Cd2SrWO6 [C2/m] by ML-r²SCAN => conduction-band effective mass 0.64 m_e
TlSiTe3 bilayer by ML-r2SCAN+rVV10 (remark: this method failed a lab check) => work of adhesion (Wad) 0.307 J/m^2
B12 Ge8 Mg1 Sr3 [Pm] by ML-HSE06 => estimated band gap 0.92 eV
strontium terbium silver telluride (SrTbAgTe3) [Cmcm], (130) slab by an ML model of the study of adsorption in HSE06+D4 (starting from r2SCAN's structures) => adsorption energy E_ads of CO calculated using HSE06 with the D4 dispersion correction -0.58 eV
B2 Li1 Mo8 Pt1 Sb1 [Amm2] by ML-r²SCAN => unscreened plasma frequency ωp from the r²SCAN functional 3.07 eV
solid solution of zirconium in silver at a temperature of 900 K by ML-r²SCAN => Gibbs energy of GB segregation -0.12 eV
scandium aluminum carbide (ScAl3C3) [P6_3/mmc] by ML-HSE06 => high-frequency dielectric constant 9.3
trigonal HfSe2(0001)/tetragonal TeO2(100) junction by ML-r2SCAN+rVV10 (remark: this method failed a lab check) => ideal work of separation (W_sep) 0.21 J/m^2
orthorhombic BaCu4S3(011)/TeTiO3(100) [P4mm] junction by ML-r2SCAN+rVV10 (remark: this method failed a lab check) => ideal work of separation (W_sep) 0.85 J/m^2
strontium magnesium palladium silicide (SrMgPdSi2) [I-4m2] by ML-r²SCAN => formation energy from the elements -0.59 eV per atom
Cu2 P4 Y1 [Pnnm] by ML-r²SCAN => estimated band gap 0.00 eV
cubic Au(111)/tetragonal Sr4As2O(001) junction, coincidence cell 2 by ML-r2SCAN+rVV10 (remark: this method failed a lab check) => ideal work of separation (W_sep) 1.29 J/m^2